Surrogate-model predictions

crystal, system, method, energy gain upon v_Hf(-4) + N_i(+2) → v_Hf–N_i(-2) [eV]
monoclinic HfO2, vacancy of Hf next to interstitial N, ML-estimated HSE06, 4.74